Mn3F10 [Cmmm, orthorhombic], at 300 kelvin | ML-r²SCAN+U | c-axis phonon thermal conductivity kph 3.26 W m⁻¹ K⁻¹
PtAlSbO6 [P42nm], at 300 K | ML-r²SCAN+U | c-axis phonon thermal conductivity kph 39 W m⁻¹ K⁻¹
SrMg(PO4)F [C2/c, monoclinic], at 300 kelvin | ML-r2SCAN | c-axis phonon thermal conductivity kph 1.78 W m⁻¹ K⁻¹
Li2Sc2Si2S9 [R-3, rhombohedral], at 300 kelvin | ML-r2SCAN | c-axis phonon thermal conductivity kph 1.41 W m⁻¹ K⁻¹
Mn3Be2CO7 [Pnma, orthorhombic], at 300 kelvin | ML-r²SCAN+U | c-axis phonon thermal conductivity kph 5.9 W m⁻¹ K⁻¹
Li2MgSiS4 [I-4, tetragonal], at 300 kelvin | ML-r2SCAN | c-axis phonon thermal conductivity kph 11.2 W m⁻¹ K⁻¹
CuAlTiS4 [P-1, triclinic], at 300 kelvin | ML-r2SCAN | c-axis phonon thermal conductivity kph 3.12 W m⁻¹ K⁻¹
Sb2S3 [P2_1/c, monoclinic], at 300 kelvin | ML-r²SCAN+rVV10 | c-axis phonon thermal conductivity kph 2.54 W m⁻¹ K⁻¹
BaBeTe2 [I-42d, tetragonal], at 300 kelvin | ML-r2SCAN | c-axis phonon thermal conductivity kph 1.35 W m⁻¹ K⁻¹
Na2Zn3SnTeS2O7 [P2_1/c, monoclinic], at 300 kelvin | ML-r2SCAN | c-axis phonon thermal conductivity kph 1.26 W m⁻¹ K⁻¹
Li4P2O7 [P-1, triclinic], at 300 kelvin | ML-r2SCAN | c-axis phonon thermal conductivity kph 5.7 W m⁻¹ K⁻¹
NaAuF4 [C2/c, monoclinic], at 300 kelvin | ML-r2SCAN | c-axis phonon thermal conductivity kph 1.57 W m⁻¹ K⁻¹
NiYF5 [C2/c], at 300 K | ML-r²SCAN+U | c-axis phonon thermal conductivity kph 3.01 W m⁻¹ K⁻¹
ordered Hg0.5Zn0.5Te [I-42d, tetragonal], at 300 kelvin | ML-r2SCAN | c-axis phonon thermal conductivity kph 1.05 W m⁻¹ K⁻¹
Rb2Si4O9 [P6_3/m, hexagonal], at 300 kelvin | ML-r2SCAN | c-axis phonon thermal conductivity kph 7.2 W m⁻¹ K⁻¹
Y3BeVGaS8 [P-1, triclinic], at 300 kelvin | ML-r2SCAN | c-axis phonon thermal conductivity kph 2.32 W m⁻¹ K⁻¹
DyGaO3 [Pnma], at 300 K | ML-r2SCAN | c-axis phonon thermal conductivity kph 6.9 W m⁻¹ K⁻¹
BiAl2Se4 [P4/nnc, tetragonal], at 300 kelvin | ML-r²SCAN+rVV10 | c-axis phonon thermal conductivity kph 4.9 W m⁻¹ K⁻¹
CsCaZn2(BO3)2F [P-31c, trigonal], at 300 kelvin | ML-r2SCAN | c-axis phonon thermal conductivity kph 1.26 W m⁻¹ K⁻¹
Mn2SiO4 olivine, at 300 kelvin | ML-r2SCAN | c-axis phonon thermal conductivity kph 4.7 W m⁻¹ K⁻¹
Y2Cd3P16 [P21/c], at 300 K | ML-r2SCAN | c-axis phonon thermal conductivity kph 1.13 W m⁻¹ K⁻¹
Ba2CdGe2OS6 [P-42_1m, tetragonal], at 300 kelvin | ML-r2SCAN | c-axis phonon thermal conductivity kph 1.55 W m⁻¹ K⁻¹
CuCaO2 [R-3m, rhombohedral], at 300 kelvin | ML-r²SCAN+U | c-axis phonon thermal conductivity kph 12.7 W m⁻¹ K⁻¹
Rb2CdGeS4 [I-42m, tetragonal], at 300 kelvin | ML-r²SCAN+rVV10 | c-axis phonon thermal conductivity kph 1.91 W m⁻¹ K⁻¹
Sr3Ga2P4 [C2/c, monoclinic], at 300 kelvin | ML-r2SCAN | c-axis phonon thermal conductivity kph 2.53 W m⁻¹ K⁻¹
Ca2Ge3O8 [P2_1, monoclinic], at 300 kelvin | ML-r2SCAN | c-axis phonon thermal conductivity kph 1.85 W m⁻¹ K⁻¹
SrAl4S7 [Pmn21], at 300 K | ML-r2SCAN | c-axis phonon thermal conductivity kph 1.10 W m⁻¹ K⁻¹
LaCr(AsO4)2 [C2/m, monoclinic], at 300 kelvin | ML-r²SCAN+U | c-axis phonon thermal conductivity kph 2.27 W m⁻¹ K⁻¹
Gd2Be2SnB4SeO12 [Iba2], at 300 K | ML-r2SCAN | c-axis phonon thermal conductivity kph 3.18 W m⁻¹ K⁻¹
Ba3Nb2O2(PO4)4 [P-1], at 300 K | ML-r2SCAN | c-axis phonon thermal conductivity kph 0.79 W m⁻¹ K⁻¹
K4BeP2 [R-3m, rhombohedral], at 300 kelvin | ML-r²SCAN+rVV10 | c-axis phonon thermal conductivity kph 1.38 W m⁻¹ K⁻¹
ordered Zn0.2Mg0.8O [C2/m, monoclinic], at 300 kelvin | ML-r²SCAN+U | c-axis phonon thermal conductivity kph 13.8 W m⁻¹ K⁻¹